| Formula | Method | Remark | Conduction band offset (Sr0.5Pb0.5TiO3 relative to SrTi0.75Ge0.25O3) [eV] |
|---|---|---|---|
| SrTi0.75Ge0.25O3/Sr0.5Pb0.5TiO3 heterostructure on SrTiO3(001) | an ML model of a dielectric-dependent hybrid+SOC | this method failed a lab check | -0.11 |